A fitted model's guesses for real and hypothetical materials.

Ba5P4O15 in P-3m1, Vac(O) migration, ion charge: -2, path: the easiest; ML-HSE06 on a learned potential's paths; barrier height for migration: 0.57 eV
AsSn in P63/mmc, As migration by the interstitial mechanism, path: the easiest; ML-r2SCAN on a learned potential's paths; barrier height for migration: 0.43 eV
Na2SO3 (sodium sulfite) in P2_1/c, Vac(Na) migration, ion charge: 1, path: the easiest; ML-HSE06 on a learned potential's paths; barrier height for migration: 0.39 eV
CaHfO(BeO3) in Pnma, Ca migration by the vacancy mechanism, charge: 2, path: the easiest; ML-r2SCAN on a learned potential's paths; barrier height for migration: 1.53 eV
Nb2Se in P4/nmm, Vac(Se) migration, path: the easiest; ML-r2SCAN+rVV10 on a learned potential's paths; barrier height for migration: 1.70 eV
BiGa2S4 in P4/nnc, S migration by the vacancy mechanism, charge: -2, path: the easiest; ML-r2SCAN on a learned potential's paths; barrier height for migration: 1.04 eV
Sm2O3 (samarium oxide) in R-3c, Vac(O) migration, ion charge: -2, path: the easiest; ML-r2SCAN+U on a learned potential's paths; barrier height for migration: 0.90 eV
Ag2Hg2SiSe2S3 in C2, diffusion of interstitial Ag, ion charge: 1, path: the easiest; ML-r2SCAN on a learned potential's paths; barrier height for migration: 0.15 eV
Sr3Ir5 in Cmcm, diffusion of interstitial Ir, path: the easiest; ML-r2SCAN on a learned potential's paths; barrier height for migration: 1.02 eV
YMnTeO6 in C2/c, Mn migration by the vacancy mechanism, charge: 2, path: the easiest; ML-HSE06 on a learned potential's paths; barrier height for migration: 2.04 eV
Lu2ZnIn2SnO8 in P3_221, Vac(Sn) migration, ion charge: 2, path: the easiest; ML-HSE06 on a learned potential's paths; barrier height for migration: 1.78 eV
As (arsenic) in P3_121, Vac(As) migration, path: the easiest; ML-HSE06 on a learned potential's paths; barrier height for migration: 0.48 eV
La10Tc3TeSe4O16 in Pca21, Te migration by the interstitial mechanism, charge: 2, path: the easiest; ML-HSE06 on a learned potential's paths; barrier height for migration: 0.56 eV
Ni2GeTe2PbO12 in R3, Vac(Te) migration, ion charge: 3, path: the easiest; ML-r2SCAN on a learned potential's paths; barrier height for migration: 2.69 eV
C17H15N5O2 in P1, O migration by the vacancy mechanism, charge: -2, path: the easiest; ML-r2SCAN on a learned potential's paths; barrier height for migration: 1.16 eV
Sc6IrGa2 in Immm, diffusion of interstitial Ir, path: the easiest; ML-r2SCAN on a learned potential's paths; barrier height for migration: 1.12 eV
Y4CSb2 in I4/mmm, Sb migration by the interstitial mechanism, path: the easiest; ML-r2SCAN on a learned potential's paths; barrier height for migration: 0.90 eV
Ra5Ta4O15 in P-3c1, Ra migration by the interstitial mechanism, charge: 2, path: the easiest; ML-r2SCAN on a learned potential's paths; barrier height for migration: 0.59 eV
GaBi (gallium bismuthide) in F-43m, diffusion of interstitial Ga, path: the easiest; ML-r2SCAN on a learned potential's paths; barrier height for migration: 0.42 eV
CaTa2O6 in Pnma, O migration by the vacancy mechanism, charge: -2, path: the easiest; ML-HSE06 on a learned potential's paths; barrier height for migration: 0.94 eV
InGa3Sb4 in Cm, Vac(In) migration, ion charge: 3, path: the easiest; ML-r2SCAN on a learned potential's paths; barrier height for migration: 1.45 eV
C-type lutetium oxide, Vac(Lu) migration, ion charge: 3, path: the easiest; ML-HSE06 on a learned potential's paths; barrier height for migration: 2.46 eV
WO2(SeO3) in P2_1/c, Vac(Se) migration, ion charge: 2, path: the easiest; ML-HSE06 on a learned potential's paths; barrier height for migration: 1.74 eV
Na2Pd(NO3)4 in P21/c, Na migration by the interstitial mechanism, charge: 1, path: the easiest; ML-HSE06 on a learned potential's paths; barrier height for migration: 0.47 eV
CaPdAlN in P4/nmm, diffusion of interstitial Ca, path: the easiest; ML-r2SCAN on a learned potential's paths; barrier height for migration: 0.82 eV
SrSe (strontium selenide) in Fm-3m, diffusion of interstitial Se, path: the easiest; ML-HSE06 on a learned potential's paths; barrier height for migration: 0.21 eV
YCu5Ga2 in Immm, Ga migration by the interstitial mechanism, path: the easiest; ML-r2SCAN on a learned potential's paths; barrier height for migration: 0.34 eV
AgScO2 in R-3m, diffusion of interstitial Ag, ion charge: 1, path: the easiest; ML-HSE06 on a learned potential's paths; barrier height for migration: 0.15 eV
ZrRhBi in Pnma, Zr migration by the vacancy mechanism, path: the easiest; ML-r2SCAN on a learned potential's paths; barrier height for migration: 2.03 eV
HgZnTe2 in P-4m2, Vac(Zn) migration, ion charge: 2, path: the easiest; ML-r2SCAN+rVV10 on a learned potential's paths; barrier height for migration: 1.29 eV
Ge2AlAs in I-42d, As migration by the interstitial mechanism, path: the easiest; ML-r2SCAN on a learned potential's paths; barrier height for migration: 0.59 eV